Surrogate-model predictions

Compound	Symmetry	System	Method	Remark	Result
α-quartz SiO2	-	(Vac(O) + Sr(Si)) complex	ML-estimated DFT-HSE06	shallow levels aren't counted	(+2/+1) CTL below the CBM 6.81 eV
Ge	-	(Pt(Ge) + B(Ge)) complex	surrogate DFT-HSE06	-	E_b for B(Ge)′ + Pt(Ge)′ ⇌ (B(Ge)-Pt(Ge))′′ (positive means attraction) -0.31 eV
monoclinic HfO2	P2_1/c	(Y(Hf) + Te(O)) complex	estimated DFT-HSE06	-	E_b for Fermi energy at mid-gap (positive means attraction) 0.32 eV
AlN	-	(Mo(Al) + Mg(Al)) complex	ML-predicted DFT-HSE06	shallow levels aren't counted	(+2/+1) CTL above the VBM 1.44 eV
HfZrO4	Pc	B on Hf's site next to Ti on Hf's site, an ordered alloy	ML-estimated DFT-HSE06	-	E_b for B(Hf)′ + Ti(Hf)′ ⇌ (B(Hf)-Ti(Hf))′′ (positive means attraction) 0.11 eV
theta-Al2O3	C2/m	(Ga(Al) + B(Al)) complex	ML-predicted DFT-HSE06	-	E_b for Fermi energy at mid-gap (positive means attraction) 0.03 eV
monoclinic ZrO2	-	(Ni(Zr) + Ga(Zr)) complex	estimated DFT-HSE06	-	E_b for Ga(Zr)′ + Ni(Zr)′ ⇌ (Ga(Zr)-Ni(Zr))′′ (positive means attraction) 0.17 eV
cubic diamond (C)	-	(K(i) + Si(C)) complex	ML-predicted DFT-HSE06	-	E_b for Si(C)^× + K(i)^• ⇌ (Si(C)-K(i))^• (positive means attraction) -0.19 eV
h-BN	-	(Mg(B) + La(B)) complex	estimated DFT-HSE06	-	E_b for La(B)^× + Mg(B)^× ⇌ (La(B)-Mg(B))^× (positive means attraction) 1.58 eV
romarchite (SnO)	-	(Si(Sn) + Ba(Sn)) complex	ML-DFT-HSE06	-	E_b for Fermi energy at the conduction band edge (positive means attraction) 0.32 eV
GaN	-	(Sn(Ga) + Cu(Ga)) complex	estimated DFT-HSE06	-	E_b for Cu(Ga)^× + Sn(Ga)^• ⇌ (Cu(Ga)-Sn(Ga))^• (positive means attraction) 0.12 eV
4H-SiC	-	(F(i) + Cu(i)) complex	ML-predicted DFT-HSE06	-	E_b for Cu(i)′ + F(i)′ ⇌ (Cu(i)-F(i))′′ (positive means attraction) 0.01 eV
bulk 2H-WS2	-	Cd interstitial migration, q = +2	ML-estimated DFT-HSE06	-	migration barrier 0.77 eV
tetragonal SrTiO3	-	Ni interstitial migration, q = +2	ML-estimated DFT-r2SCAN	-	migration barrier 1.93 eV
rutile GeO2	-	(Co(i) + F(O)) complex	ML-DFT-HSE06	shallow levels aren't counted	(+3/+2) CTL above the VBM 1.83 eV
zircon-type HfSiO4	-	migration of the Te(O)–Vac(O) pair, q = +2	surrogate DFT-r2SCAN	-	migration barrier 3.39 eV